# Learned estimates of DFT results (not calculations)

Within an ML model of a dielectric-dependent hybrid + spin-orbit coupling, an YScO₃/PbSnO₃ heterostructure, coherently strained to (001)-oriented LSAT (remark: this method failed a lab check) is found to have a valence-band edge of YScO₃ above that of PbSnO₃ of -0.6 eV.
The (1 0 2) surface plane of KSn₂Cl₅ [I4/mcm] was studied in ML-r2SCAN+rVV10, where its ionization potential (IP) equals 6.4 eV.
non-crystalline Al₀.₆₂Mg₀.₃Hf₀.₀₈O₁.₃₉ was studied in ML-r2SCAN (remark: a learned potential made the glass), where its static dielectric constant equals 10.
Within ML-r2SCAN on a learned potential's paths, N vacancy migration in Mn₂N (dimanganese nitride) [Pbcn] (path: the easiest) is found to have a migration energy barrier of 1.4 eV.
CdSe0.5Te0.5/CdTe on CdTe(001) was studied in ML-HSE06 + spin-orbit coupling (remark: this method failed a lab check), where its conduction-band edge of CdTe above that of CdSe₀.₅Te₀.₅ equals 0.4 eV.
Within ML-r2SCAN with HSE06 band edges, a S_Cd center in ordered Hg₀.₅Cd₀.₅S [Pm] (remark: further charges may be stable) is found to have a (0/−) level relative to the valence band maximum of 1.2 eV.
Zn5Al4Ga4Se17 [P21/c] was studied in ML-r2SCAN+rVV10, where its incompressibility equals 41 GPa.
Within ML-r2SCAN+U, Ca₃Cu₂O₄Br₂ [I4/mmm] (remark: without LO-TO splitting) is found to have a maximum zone-center phonon frequency (no LO-TO splitting) of 614 cm-1.
Co on Li's site in Li8ThSe6 [R-3] was studied in ML-r2SCAN+rVV10 with HSE06 band edges (remark: further charges may be stable), where its (0/−) level relative to the valence band maximum equals 3.0 eV.
Y(GeH₃ON)₂(HGeO₂)₃ [C2] was studied in ML-r2SCAN (remark: without LO-TO splitting), where its maximum zone-center phonon frequency (no LO-TO splitting) equals 3775 cm-1.
Within ML-r2SCAN+rVV10, Cs₃Cd(NO₃)I₄ [Pnma] is found to have a formation enthalpy of -1.4 eV/atom.
Bi₂ZnMnO₆ [R-3] was studied in ML-r2SCAN+U and HSE06, where its total (electronic + ionic) dielectric constant equals 51.
Rb₂Cu₅Se₄ [Cmcm] was studied in ML-r2SCAN, where its formation enthalpy equals -0.5 eV/atom.
amorphous Al66Zr28Ga6 oxide was studied in ML-r2SCAN (remark: a learned potential made the glass), where its static dielectric constant equals 13.
La5Si3 on SiGe(110) was studied in ML-r2SCAN, where its areal energy density of the interface equals -0.2 J/m^2.
Within ML-r2SCAN+rVV10, monolayer Bi2Se3 on PtTe is found to have a Wad (unrelaxed) of 0.3 J/m^2.